Machine-learning estimates, not calculations

| compound | functional | remark | work of separation [J/m²] |
|---|---|---|---|
| tetragonal Cu2HgGeS4(001) covered by tetragonal Ba2SnO4(001) | ML-r2SCAN+rVV10 | - | 0.6 |
| TiO2(100) (P4_2/mnm) covered by tetragonal Sn(100) | ML-r2SCAN+rVV10 | this method failed a lab check: work of separation | 0.5 |
| trigonal CaMg2Bi2(0001) covered by hexagonal ScTe(10-10) | ML-r2SCAN+rVV10 | this method failed a lab check: work of separation | 0.4 |
| α-NdB3O6(10-1) covered by rock-salt TbN(100) | ML-r2SCAN+rVV10 | - | 1.3 |
| cubic ScNiBi(110) covered by MAX-phase V2GaC(10-10) | ML-r2SCAN+rVV10 | this method failed a lab check: work of separation | 1.6 |
| α-V3S(110) covered by orthorhombic Ir2Si(010) | ML-r2SCAN+rVV10 | - | 3.8 |
| tetragonal HfO2(001) covered by monoclinic As2Te3(201) | ML-r2SCAN+rVV10 | - | 0.3 |
| cubic FeNi3(110) covered by D022 NbGa3(001) | ML-r2SCAN+rVV10 | - | 4.1 |
| Mo(110)/ScN(001) (rock salt structure) | ML-r2SCAN+rVV10 | this method failed its lab check | 2.2 |
| La(111) on LaScO3(010) (orthorhombic perovskite structure) | ML-r2SCAN+rVV10 | this method failed a lab check: a work of adhesion's change between two substrates | 2.1 |